Neural-network predictions for known or invented materials

Crystal & Space group & Case & Method & Remark & Result \\
\hline
Cu$_{3}$HgTe$_{4}$ & I-42m & neutral missing Te atom, Te-rich growth conditions & ML-r2SCAN+rVV10 & - & energy of formation 1.22 eV \\
NiTiO$_{3}$ & R3c & C at the O position & an ML model of the study of a defect (r2SCAN, against HSE06's band edges, with one trapped carrier's self-interaction removed) & further charges may be stable & defect formation energy E$_{f}$ (E$_{F}$ at midgap, most favorable chemical potentials) 4.45 eV \\
TmBiTe$_{3}$ & R3m & P at the Te position & ML-HSE06 hybrid DFT & further charges may be stable; 4f levels left out & (+/0) level relative to the valence band maximum 0.01 eV \\
Ta$_{2}$TiFe$_{3}$ & P4/mmm & - & ML-r2SCAN meta-GGA & - & formation energy per atom -0.09 eV atom⁻¹ \\
tetragonal Sr3MgSiTe2 & P4/nmm & - & ML-r2SCAN+rVV10 & - & bulk modulus K 37.7 GPa \\
CdGa$_{4}$As$_{4}$Se & Cm & - & ML-r2SCANh & without LO-TO splitting & maximum zone-center phonon frequency (no LO-TO splitting) 274 cm⁻¹ \\
AlGa$_{3}$P$_{4}$ & P-43m & Al$_{i}$ migration, ion charge: 3, path: the easiest & ML-r2SCAN on a learned potential's paths & - & migration energy ΔE$_{m}$ 1.25 eV \\
Cu6Nb7 & R-3m & - & ML-r2SCAN meta-GGA & - & mean linear CTE at 300 K 8.8 ×10⁻⁶ K⁻¹ \\
Hg$_{2}$ICl$_{3}$ & C2/m & - & ML-r2SCAN+rVV10 & - & estimated band gap E$_{g}$ 2.49 eV \\
RbNa$_{3}$Ag$_{8}$ & R3m & - & ML-r2SCAN meta-GGA & - & ħω_p 5.06 eV \\
Li$_{3}$TaGa$_{7}$N$_{9}$ & Cm & - & ML-r2SCAN meta-GGA & - & average electron effective mass 0.40 mₑ \\
In0.1875Ga0.8125As0.5625P0.4375/In0.4375Al0.5625As on InP(110) & - & - & ML-HSE06 with spin–orbit coupling & this method failed a lab check & conduction-band offset (In$_{0.4375}$Al$_{0.5625}$As minus In$_{0.1875}$Ga$_{0.8125}$As$_{0.5625}$P$_{0.4375}$) 0.47 eV \\
Zn$_{3}$(PO$_{4}$)$_{2}$ & Fdd2 & - & ML-r2SCAN+U & - & modulus of elasticity in shear 27.2 GPa \\
BP & P6$_{3}$mc & Si at the P position & ML-HSE06 hybrid DFT & further charges may be stable & (0/-) level relative to the valence band maximum 0.09 eV \\
Ba$_{3}$SrO$_{4}$ (10-14) & R-3c & from the bulk band edges & ML-r2SCAN meta-GGA & - & ionisation energy 3.23 eV \\
Be11CN6 & R3 & - & ML-r2SCAN, quasi-harmonic to first order & - & r²SCAN orientation-averaged coefficient of linear thermal expansion at 300 K 7.1 ×10⁻⁶ K⁻¹ \\